Output of a DFT surrogate for materials that may not exist.

| Formula | Space group | Case | Theory | Remark | Result |
|---|---|---|---|---|---|
| In$_{0.1875}$Ga$_{0.8125}$As$_{0.1875}$Sb$_{0.8125}$–InAs$_{0.8125}$P$_{0.1875}$ heterointerface grown on GaSb(001) | - | - | ML-HSE06 + spin-orbit coupling | this method failed a lab check | electron barrier from the first layer into the second -0.51 eV |
| Mn2Ga3AlO8 | R-3m | interstitial O | ML-HSE06 hybrid DFT | further charges may be stable | transition level above valence band (+1/0) 0.63 eV |